Estimates, from a fitted model

compound | ML-estimated bulk modulus [gigapascals]
BaCe0.88Y0.12O2.925 (Pnma): 106
Ba<sub>3</sub>CoFe<sub>7</sub>In<sub>27</sub>: 62
CoNaO<sub>6</sub>Si<sub>2</sub>: 120
Hf3BC2: 223
AsBa<sub>2</sub>Cl: 28.6
HO<sub>2</sub>Y: 103
Ba<sub>0.86</sub>La<sub>0.14</sub>FeO<sub>2.833</sub>: 131
N<sub>4</sub>P<sub>12</sub>Y: 51
CoNiRu<sub>2</sub>: 244
LaNa<sub>9</sub>S<sub>15</sub>Sb<sub>3</sub>Y: 29.4
FeCu3Pd3OF19: 43.0
CrSCl: 20.0
Pt5Ge4: 174
molybdenum triselenide (MoSe<sub>3</sub>): 35.5
Ti3GeSi2 (P63/mmc): 139
SbS2: 29.3